Estimates from a network trained on simulations for known or invented materials (not simulated directly)

With ML-r2SCAN meta-GGA, we obtain for Sc2TlGe (space group Fm-3m) a B of 78 GPa.

With ML-r²SCAN+rVV10, we obtain for NiZn2Sb (space group P4_2/mnm, No. 136) an elastic modulus (E) of 91 GPa.

Calculations on the VNi2Ga/ZnS(110) interface with ML-r²SCAN with HSE06 band edges (remark: this method failed a lab check) yield a Schottky barrier height for holes of 2.06 eV.

With ML-r²SCAN+rVV10, we obtain for PdSiSe3 (space group C2/m, No. 12) (absolute temperature 300 K) a volumetric specific heat at constant volume of 1.57 MJ/(m³ K).

Calculations on InMoN3 (space group P2_1/c, No. 14) with ML-r²SCAN+U yield a largest atom-resolved magnetic moment of 0.54 μ_B.

With ML-r²SCAN+rVV10 and r²SCAN, we obtain for BaSiTe3 (space group P-1) a highest polar LO phonon frequency of 399 1/cm.

Calculations on Gd2Pt5Al10Si2 (space group I4/mmm, No. 139) with ML-r2SCAN meta-GGA yield a predicted E_gap with SO coupling of 0.00 eV.

Calculations on Na4O(SO4) (space group P21) with ML-r2SCAN meta-GGA yield a κL,min of 1.10 W/(m·K).

With ML-r²SCAN+rVV10, we obtain for KAgI2 (space group P4/mmm, No. 123) a predicted direct band gap of 2.50 eV.

Calculations on OAu2P2 (space group I4/mmm, No. 139) with ML-r²SCAN+rVV10 yield a DOS(EF) of 0.206 per eV per atom.

With ML-r²SCAN+rVV10, we obtain for Sr2FeCo (space group R3m) an elastic stiffness C13 of 10 GPa.

With ML-r2SCAN meta-GGA, we obtain for Ag3CeNp2O9 (space group P-3m1, No. 164) an in-plane (ab) hole effective mass of 5.2 m_e.

Calculations on SnGeBi2Ru2O12 (space group R-3m, No. 166) with ML-r2SCAN meta-GGA yield a vibrational free energy F_vib at T = 600 K of -53 meV per atom.

With ML-r2SCAN meta-GGA, we obtain for a (111)-oriented Sr2HfO4 surface (space group Pbam, No. 55) a predicted Eg,surf of 3.20 eV.

With ML-r²SCAN+U, we obtain for MgMnO3 (space group Pnma, No. 62) (absolute temperature 300 K) a median mean free path of heat carriers of 22.5 nm.

Calculations on Al2Sn2S5 (space group C2/m, No. 12) with ML-r²SCAN+rVV10 yield an elastic stiffness C66 of 13.9 GPa.